# Machine-learning estimates (not simulated directly)

- LiF(001) (rock salt type) covered by Zr(0001): ML-r2SCAN+rVV10 with HSE06 band edges electron Schottky barrier 4.8 eV
- CaO(001) (rock salt type) covered by Tl(0001): ML-r2SCAN+rVV10 with HSE06 band edges electron Schottky barrier 2.7 eV
- ZnF2(110) (rutile type) covered by Ti(0001): ML-r2SCAN+rVV10 with HSE06 band edges electron Schottky barrier 1.1 eV
- AlPO4(10−12) (berlinite type) covered by Ir(001): ML-r2SCAN+rVV10 with HSE06 band edges electron Schottky barrier 3.4 eV
- Ni(001) on ZnF2(110) (rutile structure): ML-r2SCAN+rVV10 with HSE06 band edges electron Schottky barrier 1.7 eV
- Ti-ended CaTiO3(010) (orthorhombic perovskite type) covered by Au(111): ML-r2SCAN+rVV10 with HSE06 band edges electron Schottky barrier 1.0 eV
- Mo(110) on ZnTiO3(0001) (ilmenite structure): ML-r2SCAN+rVV10 with HSE06 band edges electron Schottky barrier 1.1 eV
- K-ended KMgF3(001) (cubic perovskite type) covered by Cu(111): ML-r2SCAN+rVV10 with HSE06 band edges electron Schottky barrier 5.8 eV